Machine-learning estimates, not calculations

Pt2Ge(11-21)/TaN(11-20) [P-6m2] stack; ML-r2SCAN+rVV10; work of separation per unit area: 3.5 J/m²
ThTe(111)/YbIn(111) stack; ML-r2SCAN+rVV10; work of separation per unit area: 2.8 J/m²
TbHg(100)/V3Si(100) stack; ML-r2SCAN+rVV10; work of separation per unit area: 3.2 J/m²
I41/amd WB(001) on Fd-3m LaPt2(100); ML-r2SCAN+rVV10; work of separation per unit area: 3.1 J/m²
P(010)/NdRhO3(100) stack; ML-r2SCAN+rVV10; work of separation per unit area: 1 J/m²
t-HfO2(100)/AlGaAs2(100) [zincblende (110)] stack; ML-r2SCAN+rVV10; work of separation per unit area: 1.4 J/m²
Cmcm ZrSi2(001) on P21212 As2SO6(001); ML-r2SCAN+rVV10 (remark: this method failed a lab check: work of separation); work of separation per unit area: 1 J/m²
Pm-3m TmAu(100) on P4/nmm ZrS(001); ML-r2SCAN+rVV10; work of separation per unit area: 2 J/m²
rutile-type GeO2(101) with an In(101) overlayer; ML-r2SCAN+rVV10 (remark: this method failed a lab check: a work of adhesion's change between two substrates); interface separation energy: 1.3 J/m²
Ir3Si4(100)/CaAg(111) stack; ML-r2SCAN+rVV10; work of separation per unit area: 2.4 J/m²
Cr2AlC(0001)/Dy(10-10) stack; ML-r2SCAN+rVV10; work of separation per unit area: 3.4 J/m²
ThRh3(110)/SrP(10-10) stack; ML-r2SCAN+rVV10 (remark: this method failed a lab check: work of separation); work of separation per unit area: 2.8 J/m²
AlN(10-10)/SrCaSn(100) stack; ML-r2SCAN+rVV10; work of separation per unit area: 1.4 J/m²
Y2C(10-14)/CoAl(100) stack; ML-r2SCAN+rVV10; work of separation per unit area: 3.7 J/m²
Ba3V2O8(0001)/AgLaOS(001) stack; ML-r2SCAN+rVV10; work of separation per unit area: 0.8 J/m²
Pd2B(010)/Ta2C(01-11) stack; ML-r2SCAN+rVV10; work of separation per unit area: 3.2 J/m²